# Predictions of a model fitted to DFT for real and hypothetical materials

formula & symmetry & case & theory & result \\
\hline
Pu6Co4H11 & P42/mcm & (111) surface & ML-DFT-r2SCAN & DFT-r2SCAN OH adsorption energy -1.8 eV \\
Ni2Ga3Si & Fd-3m & (100) surface & an ML model of the study of adsorption in HSE06 (starting from r²SCAN's structures) & E$_{ads}$ of CO (HSE06) -1.1 eV \\
NdYbS$_3$ & Cmcm & (001) surface & an ML model of the study of adsorption in HSE06 (starting from r²SCAN's structures) & HSE06-calculated hydrogen adsorption energy ΔE_H -0.3 eV \\
HfSn$_3$N$_2$ & Amm2 & (010) surface & ML-RPBE & RPBE adsorption energy of CO -0.2 eV \\